PdSn2 (space group C2/m, #12) / ML-r²SCAN / reflectivity at 450 nm: 65.2 %
Pd6Mg5Au (space group I4mm, #107) / ML-r²SCAN / −Re(ε)/Im(ε) at a wavelength of 633 nm: 0.82
Sr2Ag4ZnIn3 (space group P-4m2) / ML-r²SCAN / VLT (10 nm film): 38.5 %
AsPO4F2 (space group C2/c, #15) / ML-r²SCAN / vibrational free energy at 200 K: 79.8 meV atom⁻¹
La4Ni3Pd (space group Pmm2, #25) / ML-r²SCAN / ε″(633 nm): 21.3
In6S8ClF (space group Cm, #8) / ML-r²SCAN / bulk modulus B: 44 GPa
Dy2Te4SO14 (space group P-1, #2), at T = 300 K / ML-r²SCAN / median τ_ph (heat carriers): 7.2 ps
K3InSb2 (space group P2_1/c, #14) / ML-r2SCAN+rVV10 / predicted fundamental gap including spin–orbit effects: 0.92 eV